Machine-learning estimates, not calculations

Within estimated r²SCAN+rVV10, the tetragonal Sn(100)/cubic TmMg(110) interface is found to have an interfacial work of separation of 2.24 J/m2.
MoO$_{2}$(100) (tugarinovite structure) with a Li(110) overlayer was studied in estimated r²SCAN+rVV10 (remark: this method has passed no lab check, and failed one on pairs that react), where its interfacial work of separation equals 2.39 J/m2.
Within estimated r²SCAN+rVV10, Nb$_{2}$O$_{5}$(110) (B-type pentoxide structure) with a Pt(001) overlayer (remark: this method failed a lab check: a work of adhesion's change between two substrates) is found to have an interfacial work of separation of 1.13 J/m2.
Within estimated r²SCAN+rVV10, Al(111) on Nb2O5(100) (B-type pentoxide structure) (remark: this method failed a lab check: a work of adhesion's change between two substrates) is found to have an interfacial work of separation of 1.2 J/m2.
CaCO$_{3}$(10−14) (calcite structure) with a Ru(0001) overlayer was studied in estimated r²SCAN+rVV10 (remark: this method failed a lab check: a work of adhesion's change between two substrates), where its interfacial work of separation equals 0.85 J/m2.
Sr(001) on WSi2(101) (molybdenum disilicide structure) was studied in estimated r²SCAN+rVV10 (remark: this method has passed no lab check, and failed one on pairs that react), where its interfacial work of separation equals 2.16 J/m2.
Within estimated r²SCAN+rVV10, the tetragonal Nb$_{3}$Si$_{2}$(110)/tetragonal AlInP$_{2}$(100) [zincblende (110)] interface (remark: this method failed a lab check: work of separation) is found to have an interfacial work of separation of 2.74 J/m2.
the MAX-phase Ti$_{2}$AlN(0001)/hexagonal AlB$_{2}$(0001) interface was studied in estimated r²SCAN+rVV10, where its interfacial work of separation equals 7.07 J/m2.
the rhombohedral NiBr$_{2}$(0001)/orthorhombic Ag$_{2}$O$_{3}$(010) interface was studied in estimated r²SCAN+rVV10, where its interfacial work of separation equals 0.41 J/m2.
Within estimated r²SCAN+rVV10, P6222 NbSi2(10-10) on Pm-3m LaPb3(100) is found to have an interfacial work of separation of 2.08 J/m2.
F-43m AlSb(110) on Pna21 BiInO3(010) was studied in estimated r²SCAN+rVV10, where its interfacial work of separation equals 1.62 J/m2.
Within estimated r²SCAN+rVV10, the palmierite-type Sr$_{3}$V$_{2}$O$_{8}$(0001)/rhombohedral CaPtF$_{6}$(01-12) interface is found to have an interfacial work of separation of 0.43 J/m2.